Estimated by a model fitted to DFT

| crystal | theory | remark | work of separation W_sep [J/m^2] |
|---|---|---|---|
| NiAl (110) on B-terminated ScB2 (0001) | ML-r²SCAN+rVV10 | this method has passed no lab check, and failed one on pairs that react | 4.1 |
| fcc Pt (100)/rhombohedral TlBiS2 (01-12) stack | ML-r²SCAN+rVV10 | this method failed a lab check: work of separation | 2.3 |
| tetragonal Mo5Si3 (110)/orthorhombic CaSO4 (010) stack | ML-r²SCAN+rVV10 | this method failed a lab check: work of separation | 0.6 |
| R-3m PtTe(0001) on Fm-3m Pt(111) | ML-r²SCAN+rVV10 | - | 2 |
| cubic Mo3Ga (110)/cubic LaMg (100) stack | ML-r²SCAN+rVV10 | - | 3 |
| hexagonal Re (0001)/fcc Co (110) stack | ML-r²SCAN+rVV10 | - | 4.8 |
| NaCl-type HoS (100)/TaN (10-11) [P-62m] stack | ML-r²SCAN+rVV10 | - | 1.9 |
| D03 LaMg3 (110)/orthorhombic ScSi (001) stack | ML-r²SCAN+rVV10 | - | 1.8 |